At the ML-r2SCAN+rVV10 level, a-B:H (25 at.% H, 2.364 g/cc) (remark: a learned potential made the glass) shows a formation energy of 0.20 eV/atom.
According to ML-r2SCAN+rVV10, amorphous selenium-sulfur (47 at.% Se and 53 at.% S) (remark: a learned potential made the glass) has a formation energy of 0.10 eV/atom.
According to ML-r2SCAN+rVV10, amorphous Mg46Si44Y10 oxide (remark: a learned potential made the glass) has a formation energy of -3.10 eV/atom.
According to ML-r2SCAN+rVV10, a-B$_{17.8}$Si$_{13.4}$Zr$_{5.1}$O$_{63.7}$ (remark: a learned potential made the glass) has a formation energy of -2.85 eV/atom.
At the ML-r²SCAN level, cobalt-gallium-tantalum amorphous alloy (74 at.% Co, 17 at.% Ga and 9 at.% Ta) (remark: a learned potential made the glass) shows a formation energy of 0.02 eV/atom.
At the ML-r2SCAN+rVV10 level, a-Al$_{21.8}$Hf$_{11.1}$Ti$_{4.1}$O$_{63}$ (remark: a learned potential made the glass) shows a formation energy of -3.40 eV/atom.
At the ML-r2SCAN+rVV10 level, amorphous indium-carbon-hydrogen (16 at.% In, 68 at.% C and 16 at.% H, 3.434 g/cc) (remark: a learned potential made the glass) shows a formation energy of 0.48 eV/atom.
At the ML-r2SCAN+rVV10 level, amorphous Ga94Sb6 oxide (remark: a learned potential made the glass) shows a formation energy of -1.98 eV/atom.